Machine-learning estimates, not calculations

NbIr(100) grown on SrHfO3(010)
functional: ML-predicted r²SCAN+rVV10
remark: this method failed a lab check: work of separation
work of separation: 2.18 J/m²

PdSe2(001) grown on SnO(001)
functional: ML-predicted r²SCAN+rVV10
work of separation: 0.35 J/m²

VTc(111) grown on CuCl(110)
functional: ML-predicted r²SCAN+rVV10
remark: this method failed a lab check: work of separation
work of separation: 2.35 J/m²

Ag(100) grown on ZrB2(0001)
functional: ML-predicted r²SCAN+rVV10
work of separation: 3.21 J/m²

TbHg(111) grown on BeF2(10-10)
functional: ML-predicted r²SCAN+rVV10
remark: this method failed a lab check: work of separation
work of separation: 1.35 J/m²

TiSi(001) grown on YGe(010)
functional: ML-predicted r²SCAN+rVV10
work of separation: 2.06 J/m²

ZrAl3(001) grown on InN(10-10)
functional: ML-predicted r²SCAN+rVV10
remark: this method failed a lab check: work of separation
work of separation: 2.54 J/m²

P63/mmc Re(10-10) on Pm-3m ScRh3(100)
functional: ML-predicted r²SCAN+rVV10
work of separation: 5.57 J/m²

Pt3Sn(111) coating on orthorhombic perovskite-structured LaScO3(010)
functional: ML-predicted r²SCAN+rVV10
remark: this method failed a lab check: a work of adhesion's change between two substrates
work of separation: 1.49 J/m²

B(11-20) grown on MgWO4(110)
functional: ML-predicted r²SCAN+rVV10
work of separation: 2.48 J/m²

Zn2SnO4(011) [spinel (111)] grown on Sc2O2S(0001)
functional: ML-predicted r²SCAN+rVV10
work of separation: 2.01 J/m²

InF3(01-12) grown on KMgH3(110)
functional: ML-predicted r²SCAN+rVV10
work of separation: 1.8 J/m²

KH(100) grown on CaHCl(001)
functional: ML-predicted r²SCAN+rVV10
work of separation: 0.24 J/m²

Al(001) on WO3(010) (monoclinic tungsten trioxide structure)
functional: ML-predicted r²SCAN+rVV10
remark: this method failed a lab check: a work of adhesion's change between two substrates
work of separation: 1.6 J/m²

HoMg(110) grown on PdGe(111)
functional: ML-predicted r²SCAN+rVV10
work of separation: 2.94 J/m²

Pt3Sn(111) coating on M′-fergusonite-structured YTaO4(010)
functional: ML-predicted r²SCAN+rVV10
remark: this method failed a lab check: a work of adhesion's change between two substrates
work of separation: 0.66 J/m²

I4/mcm Mo5Si3(110) on Pm-3m NiAl(110)
functional: ML-predicted r²SCAN+rVV10
work of separation: 3.52 J/m²

ZrIr3(111) grown on MnPd(001)
functional: ML-predicted r²SCAN+rVV10
work of separation: 4.31 J/m²

NbSi2(10-10) grown on CsAu(110)
functional: ML-predicted r²SCAN+rVV10
remark: this method failed a lab check: work of separation
work of separation: 1.18 J/m²

RuB2(100) grown on RuO2(101)
functional: ML-predicted r²SCAN+rVV10
work of separation: 3.42 J/m²

ZrPtGe(001) grown on Hf(10-11)
functional: ML-predicted r²SCAN+rVV10
work of separation: 4.27 J/m²

Nd(0001) grown on Ac2O3(0001)
functional: ML-predicted r²SCAN+rVV10
remark: this method failed a lab check: work of separation
work of separation: 1.29 J/m²

Ti(0001) grown on TeO2(110)
functional: ML-predicted r²SCAN+rVV10
remark: this method failed a lab check: work of separation
work of separation: 6.09 J/m²

P-3m1 Sb2Te(0001) on P63/mcm Y5Si3(0001)
functional: ML-predicted r²SCAN+rVV10
work of separation: 2.28 J/m²